Surrogate-model predictions

Calculations on C on the Si site paired with a Sn-on-C substitution in 4H-SiC with surrogate HSE yield a binding energy Eb (positive means attraction) for C_{Si}^{0} + Sn_{C}^{+1} → (C_{Si}-Sn_{C})^{+1} of 2.18 eV.
Calculations on a Ge-on-Zn substitution paired with a Lu-on-Zn substitution in InGaZnO4 (space group P2/m, No. 10) (ordered alloy) with estimated HSE yield a binding energy Eb (positive means attraction) for neutral defects of -0.47 eV.
Calculations on S on a lattice site paired with the vanadium interstitial in Si with ML-HSE yield a binding energy Eb (positive means attraction) for neutral defects of 1.65 eV.
Calculations on Zr on Hf's site next to interstitial Hf in HfO2 (space group Pca21) with surrogate HSE yield a binding energy Eb (positive means attraction) for Fermi level at the host's own trapped hole's level of 0.19 eV.
With ML-estimated HSE, we obtain for Bi on a lattice site paired with the Cu interstitial in Ge a binding energy Eb (positive means attraction) for Bi_{Ge}^{+1} + Cu_{i}^{+1} + 2 e⁻ → (Bi_{Ge}-Cu_{i})^{0} of -0.04 eV.
With estimated HSE, we obtain for an As-on-O substitution paired with a Sr-on-Mg substitution in MgO a binding energy Eb (positive means attraction) for EF at the CBM of 0.11 eV.
With estimated HSE, we obtain for a P-on-O substitution paired with an Y-on-Si substitution in quartz (SiO2) (space group P3221, No. 154) a binding energy Eb (positive means attraction) for neutral defects of 3.41 eV.
With surrogate HSE, we obtain for a C-on-O substitution paired with an In-on-Si substitution in ZrSiO4 (space group I41/amd, No. 141) a binding energy Eb (positive means attraction) for C_{O}^{+2} + In_{Si}^{-1} → (C_{O}-In_{Si})^{+1} of 1.84 eV.
With ML-estimated HSE, we obtain for a Cl-on-O substitution paired with an Y interstitial in bixbyite Y2O3 a binding energy Eb (positive means attraction) for EF at the CBM of 0.51 eV.
Calculations on a Mn-on-Al substitution paired with a Ti-on-Al substitution in AlN with ML-estimated HSE yield a binding energy Eb (positive means attraction) for EF at the CBM of -0.28 eV.
With estimated HSE, we obtain for an Ag-on-Ca substitution paired with an Ag-on-Ca substitution in CaF2 (space group Fm-3m, No. 225) a binding energy Eb (positive means attraction) for neutral defects of 0.62 eV.
Calculations on Sr on Ga's site next to a vacancy of Ga in zinc-blende GaAs (space group F-43m) with surrogate HSE yield a binding energy Eb (positive means attraction) for Sr_{Ga}^{0} + v_{Ga}^{0} → (Sr_{Ga}-v_{Ga})^{0} of 1.41 eV.
With ML-estimated HSE, we obtain for Li on Si's site next to interstitial Fe in beta-Si3N4 (space group P63/m) a binding energy Eb (positive means attraction) for Li_{Si}^{-1} + Fe_{i}^{+1} → (Li_{Si}-Fe_{i})^{0} of 3.25 eV.
With ML-HSE, we obtain for a B-on-Sc substitution paired with the Li interstitial in C-type Sc2O3 a binding energy Eb (positive means attraction) for B_{Sc}^{+2} + Li_{i}^{+1} → (B_{Sc}-Li_{i})^{+3} of 0.45 eV.
With ML-predicted HSE, we obtain for a Mo-on-Al substitution paired with a P-on-O substitution in alpha-Al2O3 a binding energy Eb (positive means attraction) for neutral defects of 2.57 eV.
Calculations on Ga on Si's site next to P on Si's site in Si2N2O (space group Cmc21) with ML-predicted HSE yield a binding energy Eb (positive means attraction) for neutral defects of 5.61 eV.
Calculations on an In-on-La substitution paired with a La interstitial in rhombohedral perovskite LaAlO3 with ML-HSE yield a binding energy Eb (positive means attraction) for In_{La}^{0} + La_{i}^{+1} + e⁻ → (In_{La}-La_{i})^{0} of 1.5 eV.
With ML-estimated HSE, we obtain for a Cl-on-N substitution paired with the Be interstitial in GaN a binding energy Eb (positive means attraction) for neutral defects of 0.58 eV.
With estimated HSE, we obtain for a Na-on-In substitution paired with the Na interstitial in InP a binding energy Eb (positive means attraction) for EF at the CBM of 0.88 eV.
Calculations on Ge on La's site next to S on O's site in hexagonal La2O3 (space group P-3m1) with estimated HSE yield a binding energy Eb (positive means attraction) for Ge_{La}^{-3} + S_{O}^{0} → (Ge_{La}-S_{O})^{-3} of 1.19 eV.
With ML-estimated HSE, we obtain for a La-on-Hf substitution paired with a Se-on-O substitution in ordered Hf0.5Zr0.5O2 (space group Pc, No. 7) (ordered alloy) a binding energy Eb (positive means attraction) for EF at midgap of 0.23 eV.
Calculations on a Si-on-Sr substitution paired with a Zn-on-Sr substitution in tetragonal SrTiO3 with ML-estimated HSE yield a binding energy Eb (positive means attraction) for Si_{Sr}^{+2} + Zn_{Sr}^{+1} → (Si_{Sr}-Zn_{Sr})^{+3} of 0.35 eV.
Calculations on an As-on-Zn substitution paired with a Sn-on-Zn substitution in ZnSe with estimated HSE yield a binding energy Eb (positive means attraction) for As_{Zn}^{+1} + Sn_{Zn}^{+2} → (As_{Zn}-Sn_{Zn})^{+3} of -0.48 eV.
Calculations on Ga on Zr's site next to In on Zr's site in monoclinic ZrO2 (space group P21/c) with ML-predicted HSE yield a binding energy Eb (positive means attraction) for EF at midgap of -0.02 eV.